Machine-learning estimates, not calculations

## film of cubic SrHg(111) on fcc Pd(110)
ML-estimated r²SCAN+rVV10 results
work of separation: 2.88 J/m2

## Ta(110)–MoO2(100) interface
ML-estimated r²SCAN+rVV10 results
remark: this method has passed no lab check, and failed one on pairs that react
work of separation: 3.45 J/m2